Machine-learning estimates, not calculations

AgMg(110) on top of Y2Si2O7(110) (thortveitite structure)
functional: ML-estimated r²SCAN+rVV10
remark: this method failed a lab check: a work of adhesion's change between two substrates
work of separation: 1.05 J/m²

Pd(111) on top of V-terminated VB2(0001) (aluminium diboride structure)
functional: ML-estimated r²SCAN+rVV10
remark: this method has passed no lab check, and failed one on pairs that react
work of separation: 5.27 J/m²

ferroelectric orthorhombic HfO2(110)/Ag2BaSnSe4(001)
functional: ML-estimated r²SCAN+rVV10
work of separation: 0.72 J/m²

P6/mmm YGa2(11-20) on P63/mcm Sc5Ge3(0001)
functional: ML-estimated r²SCAN+rVV10
work of separation: 2.49 J/m²

Ti5Se4(100)/AlB2-type YSi2(11-20)
functional: ML-estimated r²SCAN+rVV10
work of separation: 0.69 J/m²

Ni3Sn4(100)/TlInS2(0001)
functional: ML-estimated r²SCAN+rVV10
remark: this method failed a lab check: work of separation
work of separation: 0.95 J/m²

P-3m1 Sc2C(01-11) on Im-3m Mo(111)
functional: ML-estimated r²SCAN+rVV10
work of separation: 3.08 J/m²

RbF(100)/NdS2(010)
functional: ML-estimated r²SCAN+rVV10
work of separation: 0.57 J/m²

Pnma IrGe(101) on I4/m Nb4N5(100)
functional: ML-estimated r²SCAN+rVV10
work of separation: 2.22 J/m²

TaNi2(112)/hexagonal MoS2(0001)
functional: ML-estimated r²SCAN+rVV10
remark: this method failed a lab check: work of separation
work of separation: 1.45 J/m²

NbP(001)/Ga2AsP(100) [zincblende (110)]
functional: ML-estimated r²SCAN+rVV10
remark: this method failed a lab check: work of separation
work of separation: 2.94 J/m²

Ni3Se2(10-11)/Ti2C(110)
functional: ML-estimated r²SCAN+rVV10
work of separation: 3.71 J/m²

P6/mmm TaB2(10-11) on Cmc21 MoP2(021)
functional: ML-estimated r²SCAN+rVV10
work of separation: 2.11 J/m²

AgMg(110) on top of Sr-terminated SrHfO3(101) (orthorhombic perovskite structure)
functional: ML-estimated r²SCAN+rVV10
remark: this method failed a lab check: a work of adhesion's change between two substrates
work of separation: 0.74 J/m²

PrH2(111)/CuAl(001)
functional: ML-estimated r²SCAN+rVV10
work of separation: 1.87 J/m²

Pd3P2S8(0001)/CaO2H2(0001)
functional: ML-estimated r²SCAN+rVV10
work of separation: 0.13 J/m²

RuO2(110)/Cs(100)
functional: ML-estimated r²SCAN+rVV10
work of separation: 1.86 J/m²

I41/amd Mo2N(101) on P-6m2 WC(10-10)
functional: ML-estimated r²SCAN+rVV10
work of separation: 5.44 J/m²

Y4C5(110)/FePt(100)
functional: ML-estimated r²SCAN+rVV10
work of separation: 2.96 J/m²

WC(10-10)/CdF2(110)
functional: ML-estimated r²SCAN+rVV10
remark: this method failed a lab check: work of separation
work of separation: 0.83 J/m²

LaZn(110)/Cu3Ge(100)
functional: ML-estimated r²SCAN+rVV10
work of separation: 2.32 J/m²

PdSi(101)/Y2C3(100)
functional: ML-estimated r²SCAN+rVV10
work of separation: 2.02 J/m²

BaWO4(001)/KZnF3(100)
functional: ML-estimated r²SCAN+rVV10
work of separation: 0.95 J/m²

FeP2(101)/SiSe2(110)
functional: ML-estimated r²SCAN+rVV10
work of separation: 0.35 J/m²